| Compound | Space group | Theory | B0 [GPa] |
|---|---|---|---|
| AgAu3In | #11 | ML-DFT-r2SCAN | 118 |
| MnRhAsO | #129 | ML-r²SCAN+rVV10 | 87 |